# Properties predicted by machine learning for materials that may not exist

The (112) surface of Hf8Ge3Si5O32 [P-4] (from the bulk band edges) was studied in ML-DFT (r2SCAN), where its IP equals 7.94 eV.

Within ML-G0W0 with spin-orbit coupling, C5H4N4S [Ibam] is found to have an estimated energy gap of 4.19 eV.